Machine-learning estimates, not calculations

When hexagonal NbSe2(0001) covered by hexagonal MnAs(10-10) is calculated with surrogate r2SCAN+rVV10, the work of separation is 0.5 J/m².

When monoclinic NbTe2(20-1) covered by cubic Yb(111) is calculated with surrogate r2SCAN+rVV10, the work of separation is 1.9 J/m².

When Pa-3 PdAs2(110) on P6/mmm ScB2(11-20) is calculated with surrogate r2SCAN+rVV10, the work of separation is 2.4 J/m².

We ran surrogate r2SCAN+rVV10 on Zr-ended SrZrO3(010) (orthorhombic perovskite type) with a Be(0001) overlayer (remark: this method failed a lab check: a work of adhesion's change between two substrates) and found that its work of separation is 1.2 J/m².

We ran surrogate r2SCAN+rVV10 on Pnma TiB(001) on Fm-3m K2O(110) (remark: this method failed a lab check: work of separation) and found that its work of separation is 2 J/m².

When orthorhombic HfSi2(010) covered by tetragonal Hf3Te2(001) is calculated with surrogate r2SCAN+rVV10, the work of separation is 1.7 J/m².

We ran surrogate r2SCAN+rVV10 on P63/mcm Y5Ge3(10-10) on Pm-3m SrZrO3(100) (remark: this method failed a lab check: work of separation) and found that its work of separation is 1.8 J/m².

We ran surrogate r2SCAN+rVV10 on tetragonal VNi3(001) covered by orthorhombic Fe3Al2Si4(010) and found that its work of separation is 4.4 J/m².

When cubic LaMg(100) covered by tetragonal SrGa4(101) is calculated with surrogate r2SCAN+rVV10, the work of separation is 2.6 J/m².

When LaInO3(100) (orthorhombic perovskite type) with a Bi(0001) overlayer is calculated with surrogate r2SCAN+rVV10 (remark: this method failed a lab check: a work of adhesion's change between two substrates), the work of separation is 0.5 J/m².

We ran surrogate r2SCAN+rVV10 on rhombohedral NaLuS2(0001) covered by rhombohedral Bi2Te2Se(0001) and found that its work of separation is 0.3 J/m².

When D03 Fe3Al(110) covered by tetragonal Pd4S(100) is calculated with surrogate r2SCAN+rVV10, the work of separation is 4.1 J/m².

When hexagonal MgTe(10-10) covered by orthorhombic AgCuS(001) is calculated with surrogate r2SCAN+rVV10, the work of separation is 0.8 J/m².

We ran surrogate r2SCAN+rVV10 on β-PbF2(111) covered by rhombohedral NiCl2(0001) and found that its work of separation is 0.3 J/m².

We ran surrogate r2SCAN+rVV10 on hexagonal Zr5Al3C(10-10) covered by tetragonal FePt(100) and found that its work of separation is 4.2 J/m².

When P4/mmm CoPt(101) on C2/c SrAl4O7(100) is calculated with surrogate r2SCAN+rVV10 (remark: this method failed a lab check: work of separation), the work of separation is 0.8 J/m².

When tetragonal TiAl(001) covered by hexagonal ScTe(10-11) is calculated with surrogate r2SCAN+rVV10, the work of separation is 2.9 J/m².

When Imma Zn2SnO4(001) [spinel (100)] on I4/mmm Sr2ZnN2(001) is calculated with surrogate r2SCAN+rVV10, the work of separation is 1.8 J/m².

We ran surrogate r2SCAN+rVV10 on MoSi2(001) (molybdenum disilicide type) with a Rh(001) overlayer (remark: this method has passed no lab check, and failed one on pairs that react) and found that its work of separation is 5.5 J/m².

When rhombohedral MgCN2(01-12) covered by rhombohedral AlF3(01-12) is calculated with surrogate r2SCAN+rVV10, the work of separation is 0.9 J/m².

We ran surrogate r2SCAN+rVV10 on orthorhombic CaAg(111) covered by cubic FeRh(100) and found that its work of separation is 2.7 J/m².

When R-3m Pt3Te4(0001) on Fd-3m ZnAl2S4(111) is calculated with surrogate r2SCAN+rVV10 (remark: this method failed a lab check: work of separation), the work of separation is 0.7 J/m².

We ran surrogate r2SCAN+rVV10 on olivine-type Ca2GeO4(010) covered by tetragonal Ti5Te4(100) (remark: this method failed a lab check: work of separation) and found that its work of separation is 0.7 J/m².

When Pm-3m HoRh(111) on Pm-3n W(111) is calculated with surrogate r2SCAN+rVV10, the work of separation is 4.8 J/m².